Calculated results with some random noise added

Formula	Symmetry	System	Theory	Remark	Result
GaSb	F-43m	+1 state of interstitial B, zinc-blende	approximate r2SCAN	-	migration barrier (in all three dimensions) 1.07 eV
silicon	-	extra Cr atom between lattice sites immediately neighbouring B at a site normally held by Si	approximate HSE06	-	energy gain upon B_Si(-1) + Cr_i(+1) + h⁺ → B_Si–Cr_i(+1) 1.21 eV
cubic GaP	-	O on P's site	approximate HSE06	-	+1/0 thermodynamic level (from VBM) 1.5 eV
ZnTe	F-43m	O on interstitial sites in charge state 0, zinc-blende	approximate r2SCAN	-	hopping barrier for long-range diffusion (in all three dimensions) 1.19 eV
monoclinic HfO2	-	Y on the Hf sublattice paired with the Nb-on-Hf substitution at nearest-neighbour distance	approximate HSE06	-	thermodynamic -1/-2 level above the valence band 4.64 eV
β-Ga2O3	-	Hf occupying one Ga site adjacent to interstitial O	approximate HSE06	-	binding energy (Fermi level at the conduction band's bottom) 2.05 eV
zircon-type ZrSiO4	-	H at an interstitial site and the O monovacancy side by side	approximate HSE06	the atom fills the vacancy	transition level above valence band (+1/-1) 5.41 eV
theta-Al2O3	C2/m	1NN complex of an interstitial H atom with N substituting for O	approximate HSE06	-	+2/0 charge-state transition energy above the VBM 0.58 eV
orthorhombic Si2N2O	-	Al_Si-Al_Si pair	approximate HSE06	-	neutral complex dissociation energy 0.78 eV
zinc-blende SiC	-	B in place of one Si atom beside an Al atom occupying a Si site	approximate HSE06	Al_Si(0) may not be converged	energy lowering upon pairing, Al_Si(0) + B_Si(0) → Al_Si–B_Si(0) 0.07 eV
rutile GeO2	-	F at a site normally held by O in the first coordination shell of N at a site normally held by O	approximate HSE06	F_O–N_O(+6) may not be converged; F_O–N_O(+4) may not be converged; the host may rearrange around F_O–N_O(+6)	ε(+6/+4) − E_V -0.33 eV
wurtzite AlN	P63mc	Sc on Al's site next to interstitial N	approximate HSE06	-	binding energy of the complex formed via Sc_Al(0) + N_i(0) → Sc_Al–N_i(0) 0.53 eV
TiO2	I41/amd	K atom at an interstitial site in charge state +1, anatase	approximate HSE06	-	migration barrier (in all three dimensions) 0.34 eV
Ge	Fd-3m	interstitial sodium diffusion, diamond-cubic, charge +1	approximate r2SCAN	-	diffusion barrier (in all three dimensions) 0.94 eV
α-quartz SiO2	-	F on O's site next to Sn on Si's site	approximate HSE06	-	ε(+1/0) above the valence band maximum 3.94 eV
cubic BN	-	interstitially diffusing F with charge -1	approximate r2SCAN	r2SCAN's barrier changed by -0.42 eV from the smaller supercell to the larger, so it may not be converged in the cell's size	activation energy for migration (in all three dimensions) 1.47 eV